Machine-learning estimates, not calculations

According to ML-estimated HSE06, In at a Hf site paired with a C interstitial in monoclinic HfO2 has a binding energy (positive if they attract) (In_Hf(-1) + C_i(-2) → In_Hf–C_i(-3)) of -0.2 eV.

At the estimated HSE06 level, a complex of an extra, interstitial Cl atom and a F interstitial in 4H-SiC shows a binding energy with the Fermi level at mid-gap of 1.23 eV.

At the ML-predicted HSE06 level, one Cu atom in an interstitial position directly beside one C atom in place of a host O atom in α-Al2O3 shows a binding energy (positive if they attract) (C_O(+4) + Cu_i(+2) → C_O–Cu_i(+6)) of -2.28 eV.